Estimates, from a fitted model

# ML-estimated band gap E_g [eV]
Cd₀.₈₃Zn₀.₁₇S = 2.58
Ag₆AsSe₅Cl = 1.11
CsGe0.95Pb0.05I3 = 1.57
AgCoAsO2 = 1.60
K₃LaO₃ = 4.01
Mo₀.₀₃Cr₂.₉₇N₂O₂ = 1.25
Li₂PbSe₃ = 1.16
Sr₂LuTaO₆ = 4.67
Sn0.97Co0.03O = 1.31
TcO₁.₉Se₀.₁ = 0.54
KTl₃B₅PS₁₂ = 2.68
Cs₁₉Hg₇H₁₉Se₁₉N₄O₄ = 1.81
YbBr₃O₉ = 3.77
Lu0.59Gd0.41VO4 [I41/amd] = 3.66
Pb2V2ZnO8 = 2.77
AlBi₂₅O₃₉ = 3.07
ZrNCl0.8F0.2 = 2.86
Na₂EuSnS₄ = 2.29
Al₀.₈₈Mn₀.₁₂N = 5.02
Na₈ZnPt₃W₂O₁₇ = 2.37
Ca₂P₀.₉₅V₀.₀₅ClO₄ = 5.07
BaSr(SO₄)₂ = 8.15
ScTlS₁.₉₈O₀.₀₂ = 1.48
CuAlH₄ = 3.13